Machine-learning estimates, not calculations

Calculations on a defect pair of a substitutional Mg impurity at the Si site and F at an interstitial site in 4H-silicon carbide in P6_3mc with ML-HSE yield an Eb for (Mg_{Si}–F_{i})′′′ formed from Mg_{Si}′′ + F_{i}′ (isolated defects minus complex) of -0.52 eV.

With ML-predicted HSE, we obtain for Li on Hf's site next to Y on Hf's site in monoclinic HfO2 in P21/c (remark: shallow levels aren't counted) a (+/0) donor level above the valence band of 0.49 eV.